Machine-learning estimates, not calculations

According to surrogate r²SCAN+rVV10, Pm-3m YB6(110) on P42/mnm SnO2(100) (remark: this method failed a lab check: work of separation) has a work of separation (WoS) of 2.3 J/m².
According to surrogate r²SCAN+rVV10, a film of IrO2 (110) on ferroelectric orthorhombic ZrO2 (100) (remark: this method failed a lab check: work of separation) has a work of separation (WoS) of 1.8 J/m².
At the surrogate r²SCAN+rVV10 level, a film of Hf2Te (100) on FeAl6 (111) shows a work of separation (WoS) of 1.9 J/m².
At the surrogate r²SCAN+rVV10 level, Bi (0001) on a TiSi2 (001) (C49 type) substrate (remark: this method has passed no lab check, and failed one on pairs that react) shows an interfacial cleavage energy of 0.8 J/m².
At the surrogate r²SCAN+rVV10 level, R-3m As(0001) on Fm-3m KBr(110) (remark: this method failed a lab check: work of separation) shows a work of separation (WoS) of 0.2 J/m².
According to surrogate r²SCAN+rVV10, a film of Mg (10-11) on Ti2InN (0001) has a work of separation (WoS) of 2.7 J/m².
At the surrogate r²SCAN+rVV10 level, Pbcn V2C(010) on Fm-3m KBr(110) (remark: this method failed a lab check: work of separation) shows a work of separation (WoS) of 0.8 J/m².
According to surrogate r²SCAN+rVV10, a film of TiAl (110) on TaIr3 (100) has a work of separation (WoS) of 6.6 J/m².
At the surrogate r²SCAN+rVV10 level, Ag (001) on an orthorhombic perovskite-type LaInO3 (010) substrate (remark: this method failed a lab check: a work of adhesion's change between two substrates) shows an interfacial cleavage energy of 1.6 J/m².
According to surrogate r²SCAN+rVV10, a film of GeS (100) on cubic C (110) has a work of separation (WoS) of 2 J/m².
According to surrogate r²SCAN+rVV10, a film of Ni (111) on CdCl2 (0001) (remark: this method failed a lab check: work of separation) has a work of separation (WoS) of 0.4 J/m².
According to surrogate r²SCAN+rVV10, a film of MoN (11-20) on LaCrO3 (110) (remark: this method failed a lab check: work of separation) has a work of separation (WoS) of 2.5 J/m².
According to surrogate r²SCAN+rVV10, a film of BaSnF6 (11-20) on SrMg2Sb2 (0001) has a work of separation (WoS) of 0.6 J/m².
At the surrogate r²SCAN+rVV10 level, a film of PdCu3 (110) on Na2S (110) (remark: this method failed a lab check: work of separation) shows a work of separation (WoS) of 1.2 J/m².
At the surrogate r²SCAN+rVV10 level, P63/mmc Cd(0001) on Fd-3m Bi2Ru2O7(111) shows a work of separation (WoS) of 1 J/m².
At the surrogate r²SCAN+rVV10 level, Pnma LaGaO3(110) on P212121 BaGeO3(001) shows a work of separation (WoS) of 0.9 J/m².
At the surrogate r²SCAN+rVV10 level, a film of Pt (100) on MgGeAs2 (001) (remark: this method failed a lab check: work of separation) shows a work of separation (WoS) of 3.3 J/m².
At the surrogate r²SCAN+rVV10 level, a film of TiTe2 (0001) on GeSe (100) (remark: this method failed a lab check: work of separation) shows a work of separation (WoS) of 0.3 J/m².
According to surrogate r²SCAN+rVV10, a film of LaMg3 (111) on Mg (10-10) has a work of separation (WoS) of 1.7 J/m².
According to surrogate r²SCAN+rVV10, a film of WC (10-11) on LaCuO3 (01-12) has a work of separation (WoS) of 5.7 J/m².
According to surrogate r²SCAN+rVV10, Pnma Ru4Si3(001) on P6/mmm Li3N(10-10) (remark: this method failed a lab check: work of separation) has a work of separation (WoS) of 1.7 J/m².
At the surrogate r²SCAN+rVV10 level, a film of Nb2B3 (111) on Re (10-11) shows a work of separation (WoS) of 5 J/m².
According to surrogate r²SCAN+rVV10, a film of YbSi2 (10-11) on HfC (100) has a work of separation (WoS) of 1.6 J/m².
According to surrogate r²SCAN+rVV10, a film of Ag2ZnSnS4 (103) on HoNiSb (110) has a work of separation (WoS) of 1.6 J/m².